## GeAs₄Se₈ (space group F4̄3m, No. 216), substitutional N on the Se site, in the growth environment that most promotes this defect
ML-r2SCAN+rVV10 with HSE06 band edges results
remark: further charges may be stable
formation energy with Fermi level at valence band top (charge -1): 2.71 eV

## AlIn₃Ga₁₂N₁₆ (space group P1̄, No. 2), N antisite on the Al site, in the growth environment that most promotes this defect
ML-r2SCAN with HSE06 band edges results
remark: further charges may be stable
formation energy with Fermi level at valence band top (charge -1): 9.89 eV

## potassium trichlorocadmate (KCdCl₃) (space group P6₃/mmc, No. 194), substitutional S on the Cl site, in the growth environment that most promotes this defect
ML-r2SCAN+rVV10 with HSE06 band edges results
remark: further charges may be stable
formation energy with Fermi level at valence band top (charge -1): 3.76 eV

## LaDy₄MgGaTe₂Se₈ (space group P3̄1c, No. 163), La monovacancy, in the growth environment that most promotes this defect
ML-r2SCAN+rVV10 with HSE06 band edges results
remark: further charges may be stable
formation energy with Fermi level at valence band top (charge -1): 2.92 eV

## copper cadmium tin sulphide (Cu₂CdSnS₄) (space group I4̄2m, No. 121), substitutional Sb on the Sn site, in the growth environment that most promotes this defect
ML-r2SCAN with HSE06 band edges results
remark: further charges may be stable
formation energy with Fermi level at valence band top (charge -1): 2.15 eV

## Au₂Sm₂Te₃S (space group C2, No. 5), substitutional Mg on the Sm site, in the growth environment that most promotes this defect
ML-r2SCAN+rVV10 with HSE06 band edges results
remark: further charges may be stable
formation energy with Fermi level at valence band top (charge -1): 1.45 eV

## GaAl2P3 (space group Cc), Cr on Ga's site, in the growth that favours it most
ML-r2SCAN with HSE06 band edges results
remark: further charges may be stable
formation energy with Fermi level at valence band top (charge -1): 3.06 eV

## RuMo₂Se₄ (space group P1̄, No. 2), substitutional Pd on the Se site, in the growth environment that most promotes this defect
ML-r2SCAN with HSE06 band edges results
remark: further charges may be stable
formation energy with Fermi level at valence band top (charge -1): 2.29 eV

## MgIn₂GeAs₄ (space group I4̄2m, No. 121), H interstitial, in the growth environment that most promotes this defect
ML-r2SCAN+rVV10 with HSE06 band edges results
remark: further charges may be stable
formation energy with Fermi level at valence band top (charge -1): 2.88 eV

## YOF (space group P21/c), Ca on Y's site, in the growth that favours it most
ML-r2SCAN with HSE06 band edges results
remark: further charges may be stable
formation energy with Fermi level at valence band top (charge -1): 3.05 eV

## K₆As₄S₅ (space group Cm, No. 8), As monovacancy, in the growth environment that most promotes this defect
ML-r2SCAN+rVV10 with HSE06 band edges results
remark: further charges may be stable
formation energy with Fermi level at valence band top (charge -1): 2.30 eV

## Ca2GeO4 (space group I4/mmm), interstitial O, in the growth that favours it most
ML-r2SCAN with HSE06 band edges results
remark: further charges may be stable
formation energy with Fermi level at valence band top (charge -1): 5.16 eV

## CaZn3O4 (space group Cm), Al on Zn's site, in the growth that favours it most
ML-r2SCAN with HSE06 band edges results
remark: further charges may be stable
formation energy with Fermi level at valence band top (charge -1): 4.78 eV

## InTe (space group R3m), C on Te's site, in the growth that favours it most
ML-r2SCAN+rVV10 with HSE06 band edges results
remark: further charges may be stable
formation energy with Fermi level at valence band top (charge -1): 3.94 eV

## Al2Te5 (space group C2/m), interstitial H, in the growth that favours it most
ML-r2SCAN+rVV10 with HSE06 band edges results
remark: further charges may be stable
formation energy with Fermi level at valence band top (charge -1): 2.00 eV

## bismuth orthosilicate (Bi₄Si₃O₁₂) (space group P6₃cm, No. 185), Bi antisite on the Si site, in the growth environment that most promotes this defect
ML-r2SCAN with HSE06 band edges results
remark: further charges may be stable
formation energy with Fermi level at valence band top (charge -1): 3.91 eV

## Cu₂Al₂SeS₃ (space group C2, No. 5), H interstitial, in the growth environment that most promotes this defect
ML-r2SCAN with HSE06 band edges results
remark: further charges may be stable
formation energy with Fermi level at valence band top (charge -1): 3.22 eV

## BeCdSi2P4 (space group I-4), P vacancy, in the growth that favours it most
ML-r2SCAN with HSE06 band edges results
remark: further charges may be stable
formation energy with Fermi level at valence band top (charge -1): 3.33 eV

## Mg₂Ta₂O₇ (space group C2/m, No. 12), Mg monovacancy, in the growth environment that most promotes this defect
ML-r2SCAN with HSE06 band edges results
remark: further charges may be stable
formation energy with Fermi level at valence band top (charge -1): 5.72 eV

## TaI₂Cl₂ (space group Immm, No. 71), H interstitial, in the growth environment that most promotes this defect
ML-r2SCAN+rVV10 with HSE06 band edges results
remark: further charges may be stable
formation energy with Fermi level at valence band top (charge -1): 3.48 eV

## SnO2 (space group Fm-3m), N on O's site, in the growth that favours it most
ML-r2SCAN with HSE06 band edges results
remark: further charges may be stable
formation energy with Fermi level at valence band top (charge -1): 5.46 eV

## Pb₂NbO₂(SeO₃)₂Cl (space group P2₁, No. 4), substitutional N on the O site, in the growth environment that most promotes this defect
ML-r2SCAN with HSE06 band edges results
remark: further charges may be stable
formation energy with Fermi level at valence band top (charge -1): 5.66 eV

## La₃YO₆ (space group R3̄, No. 148), O interstitial, in the growth environment that most promotes this defect
ML-r2SCAN with HSE06 band edges results
remark: further charges may be stable
formation energy with Fermi level at valence band top (charge -1): 3.79 eV